Surrogate-model predictions for known or invented materials (not calculations):

crystal, space group, theory, incompressibility [GPa]
Rb3AsO4, Pnma, ML-r²SCAN, 33.8
ZnFe4SiO8, Imm2, ML-r²SCAN+U, 179
C8H24As6BiN2RbS12, No. 148, ML-r²SCAN+rVV10, 15.4
Sc6PtAu26Al3, No. 115, ML-r²SCAN, 141